GeS(001) with a TiAl3(001) overlayer, fit 3; ML-r2SCAN+rVV10 with HSE06 band edges (remark: this method failed a lab check); Ec − EF at the interface: 1.03 eV
AgLaOS(102) with a fcc Co(110) overlayer; ML-r2SCAN+rVV10 with HSE06 band edges (remark: this method failed a lab check); Ec − EF at the interface: 0.74 eV